Approximate values: calculated results with some random noise added.

Using approximate r2SCAN, we find that the unrelaxed work of separation for a Ni3Co/amorphous hafnium silicate stack (remark: a learned potential made the glass) is about 1.48 J/m².
Note that the approximate r2SCAN solute-vacancy binding energy (positive if they attract) for vacancy-assisted diffusion of substitutional Ti on Ag sites in fcc silver is 0.0 eV.
If approximate HSE06 is used for vacancy-assisted diffusion of substitutional F on O sites in monoclinic zirconia (q=+1), the resulting top of the highest hop in which the guest moves is about 1.74 eV.
Modelling GaAsSb (Sb content 81.25%)/ZnMgSe (Zn content 37.5%), coherently strained to (110)-oriented InP with approximate HSE06 with spin–orbit coupling, one finds that the hole barrier from the first layer into the second is about 2.22 eV.
The approximate r2SCAN+rVV10 with HSE06 band edges value of the electron barrier for chromium(110) on a magnesium oxide (001) substrate is about 2.7 eV.
With approximate HSE06 with spin–orbit coupling, the segregation energy from the bulk for Al_Si in the film at the a-Ti0.50Si0.50/Si interface (sample 1, site 5, neighbors: 5 Ti, 3 Si) is about -1.23 eV.
Note on a pair made of a S-for-O substitution and a native O interstitial in monoclinic gallium oxide: binding energy (positive if they attract) (between neutral defects) with approximate HSE06 is about 1.52 eV.
Using approximate HSE06, we find that the binding energy (positive if they attract) (Fermi level at the conduction band's bottom) for Si on Hf's site next to Y on Hf's site in HfO2 (Pca21) is -0.6 eV.
Approximate r2SCAN predicts the segregation energy (from the interior of GaN) for substitutional Mg on the Al or Ga site at the AlN/GaN(0001) heterointerface (2.85×10¹⁴ per cm²) to be about -0.05 eV.
